* Al$_{x}$Ga$_{1-x}$As (x = 0.9375)/AlAs$_{1-x}$P$_{x}$ (x = 0.125) heterojunction grown on Ge(110): ML-HSE06 + spin-orbit coupling (remark: this method failed a lab check) VBO (first layer relative to the second layer) 0.10 eV
* Rh1 Sc2 in I4/mmm: ML-r²SCAN (remark: without LO-TO splitting) highest optical phonon frequency at Γ 257 cm⁻¹